Machine-learning estimates, not calculations

surrogate r²SCAN+rVV10 predicts that orthorhombic GdAlO<sub>3</sub> (001) covered by fcc Cu (110) (remark: this method failed a lab check: work of separation) has a W<sub>sep</sub> of 1.35 J/m2.
surrogate r²SCAN+rVV10 gives Pm-3m ScAl3(110) on P4/mmm CoPt(101) a W<sub>sep</sub> of 3.54 J/m2.
surrogate r²SCAN+rVV10 gives cubic ErNiSb (110) covered by orthorhombic V<sub>3</sub>B<sub>4</sub> (001) (remark: this method failed a lab check: work of separation) a W<sub>sep</sub> of 3.05 J/m2.
surrogate r²SCAN+rVV10 predicts that P6422 TaSi2(10-10) on Fddd TiSi2(111) has a W<sub>sep</sub> of 2.86 J/m2.
surrogate r²SCAN+rVV10 predicts that fcc Pt (111) covered by tetragonal SrNb<sub>4</sub>O<sub>6</sub> (001) has a W<sub>sep</sub> of 2.32 J/m2.
surrogate r²SCAN+rVV10 predicts that tetragonal ZnGeAs<sub>2</sub> (110) covered by trigonal CaMg<sub>2</sub>Sb<sub>2</sub> (0001) has a W<sub>sep</sub> of 0.78 J/m2.
surrogate r²SCAN+rVV10 gives rhombohedral ZrCl<sub>2</sub> (0001) covered by cubic PtAl (111) (remark: this method failed a lab check: work of separation) a W<sub>sep</sub> of 0.37 J/m2.
surrogate r²SCAN+rVV10 gives cubic KMgF<sub>3</sub> (100) covered by trigonal Nd<sub>2</sub>O<sub>2</sub>Se (0001) a W<sub>sep</sub> of 0.77 J/m2.
surrogate r²SCAN+rVV10 predicts that zinc-blende ZnTe (111)B covered by tetragonal BaSe<sub>3</sub> (100) has a W<sub>sep</sub> of 0.55 J/m2.
surrogate r²SCAN+rVV10 predicts that hexagonal AuSn (10-11) covered by rhombohedral NiS (11-20) has a W<sub>sep</sub> of 1.1 J/m2.
surrogate r²SCAN+rVV10 gives Ir(001) on VC(001) (rock salt structure) (remark: this method has passed no lab check, and failed one on pairs that react) a W<sub>sep</sub> of 3.83 J/m2.
surrogate r²SCAN+rVV10 predicts that tetragonal ZnGa<sub>2</sub>Te<sub>4</sub> (100) covered by fcc Ag (110) (remark: this method failed a lab check: work of separation) has a W<sub>sep</sub> of 0.91 J/m2.
surrogate r²SCAN+rVV10 gives orthorhombic Si<sub>2</sub>N<sub>2</sub>O (100) covered by rhombohedral NaBiO<sub>3</sub> (0001) a W<sub>sep</sub> of 0.53 J/m2.
surrogate r²SCAN+rVV10 predicts that cubic YZn (110) covered by cubic TmAu (111) has a W<sub>sep</sub> of 2.23 J/m2.
surrogate r²SCAN+rVV10 gives rocksaline MgMoN<sub>2</sub> (10-10) covered by fcc Au (111) (remark: this method failed a lab check: work of separation) a W<sub>sep</sub> of 1.76 J/m2.
surrogate r²SCAN+rVV10 predicts that Ir (001) in contact with WSi-terminated W5Si3-type W<sub>5</sub>Si<sub>3</sub> (110) (remark: this method has passed no lab check, and failed one on pairs that react) has a W<sub>sep</sub> of 5.81 J/m2.